Estimated by a model fitted to DFT

Within estimated HSE06, As on Si's site next to interstitial Si in 4H-SiC [P63mc] is found to have a binding energy E<sub>b</sub> (energy cost of separating the pair) for As<sub>Si</sub><sup>+</sup> + Si<sub>i</sub><sup>2-</sup> ⇌ (As<sub>Si</sub>-Si<sub>i</sub>)<sup>-</sup> of 1.33 eV.

The (v<sub>O</sub>–Cr<sub>i</sub>) defect complex in ordered Hf<sub>0.5</sub>Zr<sub>0.5</sub>O<sub>2</sub> [#7] (alloy in an ordered configuration) was studied in ML-HSE06 (remark: shallow levels aren't counted), where its (+/2+) level relative to the valence band maximum equals 3.51 eV.

A vacancy of W next to interstitial F in 2H-WS2 [P63/mmc] was studied in surrogate HSE06, where its binding energy E<sub>b</sub> (energy cost of separating the pair) for v<sub>W</sub><sup>-</sup> + F<sub>i</sub><sup>-</sup> ⇌ (v<sub>W</sub>-F<sub>i</sub>)<sup>2-</sup> equals 0.31 eV.

C on Hf's site next to Ca on Hf's site in monoclinic HfO2 [P21/c] was studied in estimated HSE06 (remark: shallow levels aren't counted), where its (2-/0) level relative to the valence band maximum equals 1.63 eV.

Within ML-HSE06, the (S<sub>N</sub>–Se<sub>N</sub>) defect complex in wurtzite AlN (remark: shallow levels aren't counted) is found to have a (0/+) level relative to the valence band maximum of 5.08 eV.

The (Cu<sub>Y</sub>–Na<sub>i</sub>) defect complex in cubic Y<sub>2</sub>O<sub>3</sub> was studied in ML-HSE06 (remark: shallow levels aren't counted), where its (0/+) level relative to the valence band maximum equals 1.13 eV.

Within ML-predicted HSE06, the (B<sub>Si</sub>–La<sub>Si</sub>) defect complex in β-Si<sub>3</sub>N<sub>4</sub> [#176] (remark: shallow levels aren't counted) is found to have a (2-/-) level relative to the valence band maximum of 2.37 eV.

The (As<sub>Al</sub>–Si<sub>Al</sub>) defect complex in theta-Al<sub>2</sub>O<sub>3</sub> [#12] was studied in estimated HSE06 (remark: shallow levels aren't counted), where its (+/2+) level relative to the valence band maximum equals 2.67 eV.

Migration of the Zn<sub>Zr</sub>–v<sub>Zr</sub> pair in ZrO<sub>2</sub> [#137] (tetragonal, 6- charge state) was studied in surrogate r2SCAN, where its migration barrier equals 2.55 eV.

Sc on Si's site next to Sr on Si's site in alpha-quartz SiO2 [P3221] was studied in ML-predicted HSE06, where its binding energy E<sub>b</sub> (energy cost of separating the pair) for Sc<sub>Si</sub><sup>0</sup> + Sr<sub>Si</sub><sup>+</sup> ⇌ (Sc<sub>Si</sub>-Sr<sub>Si</sub>)<sup>+</sup> equals 1.99 eV.

Within ML-predicted HSE06, the (Y<sub>Si</sub>–H<sub>i</sub>) defect complex in zincblende Si<sub>0.5</sub>Ge<sub>0.5</sub> (alloy in an ordered configuration) is found to have a binding energy E<sub>b</sub> (energy cost of separating the pair) for neutral defects of 1.59 eV.

Within surrogate HSE06, La migration by the interstitial mechanism in Cu2O [Pn-3m] (cuprite, charge +3) is found to have a migration barrier of 0.84 eV.

Rhenium interstitial migration in HfSiO<sub>4</sub> [#141] (zircon-type, 1+ charge state) was studied in surrogate r2SCAN, where its migration barrier equals 1.47 eV.

The (Ca<sub>La</sub>–N<sub>O</sub>) defect complex in rhombohedral perovskite AlLaO<sub>3</sub> was studied in surrogate HSE06, where its binding energy E<sub>b</sub> (energy cost of separating the pair) for Ca<sub>La</sub><sup>-</sup> + N<sub>O</sub><sup>4+</sup> ⇌ (Ca<sub>La</sub>-N<sub>O</sub>)<sup>3+</sup> equals 1.1 eV.

Within ML-predicted HSE06, Ag on Ga's site next to interstitial O in beta-Ga2O3 [C2/m] (remark: shallow levels aren't counted) is found to have a (4-/2-) level relative to the valence band maximum of 3.87 eV.

Within surrogate HSE06, the (Ga<sub>Sr</sub>–Hf<sub>Ti</sub>) defect complex in tetragonal TiSrO<sub>3</sub> is found to have a binding energy E<sub>b</sub> (energy cost of separating the pair) for neutral defects of -0.02 eV.

Within ML-predicted HSE06, Te on N's site next to a vacancy of N in wurtzite GaN [P63mc] (remark: shallow levels aren't counted) is found to have a (+/2+) level relative to the valence band maximum of 2.33 eV.

F on Se's site next to a vacancy of Se in 2H-WSe2 [P63/mmc] was studied in ML-estimated HSE06, where its binding energy E<sub>b</sub> (energy cost of separating the pair) for F<sub>Se</sub><sup>0</sup> + v<sub>Se</sub><sup>0</sup> ⇌ (F<sub>Se</sub>-v<sub>Se</sub>)<sup>0</sup> equals 0.5 eV.

Al on Zn's site next to Mn on Zn's site in InGaZnO4 [P2/m] (an ordered alloy) was studied in estimated HSE06, where its binding energy E<sub>b</sub> (energy cost of separating the pair) for Al<sub>Zn</sub><sup>+</sup> + Mn<sub>Zn</sub><sup>2+</sup> ⇌ (Al<sub>Zn</sub>-Mn<sub>Zn</sub>)<sup>3+</sup> equals -0.6 eV.

Ag on B's site next to a vacancy of N in h-BN [P63/mmc] was studied in ML-HSE06, where its binding energy E<sub>b</sub> (energy cost of separating the pair) for Ag<sub>B</sub><sup>0</sup> + v<sub>N</sub><sup>+</sup> ⇌ (Ag<sub>B</sub>-v<sub>N</sub>)<sup>+</sup> equals 4.62 eV.

Within surrogate HSE06, the (Cl<sub>As</sub>–C<sub>i</sub>) defect complex in B3 AlAs is found to have a binding energy E<sub>b</sub> (energy cost of separating the pair) for Cl<sub>As</sub><sup>+</sup> + C<sub>i</sub><sup>0</sup> ⇌ (Cl<sub>As</sub>-C<sub>i</sub>)<sup>+</sup> of 1.72 eV.

Within estimated HSE06, a vacancy of Be next to interstitial C in wurtzite BeO [P63mc] is found to have a binding energy E<sub>b</sub> (energy cost of separating the pair) for neutral defects of 8.63 eV.

Within surrogate HSE06, the (C<sub>O</sub>–Ga<sub>Zn</sub>) defect complex in wurtzite ZnO is found to have a binding energy E<sub>b</sub> (energy cost of separating the pair) for neutral defects of 1.5 eV.

Within surrogate r2SCAN, manganese interstitial migration in GeO<sub>2</sub> [#152] (α-quartz, neutral charge state) is found to have a migration barrier of 0.28 eV.